Neural-network predictions for materials that may not exist.

tetragonal TiBi$_{3}$Ag$_{3}$S$_{8}$ (I-4), (101) surface
functional: ML-r2SCAN+rVV10
ionization potential: 5.32 eV